A fitted model's guesses for known or invented materials.

[ML-DFT (r2SCAN)] amorphous Fe69P17Zr14 (remark: a learned potential made the glass; the modulus is about 15% above a fully relaxed glass's): elastic modulus = 137 GPa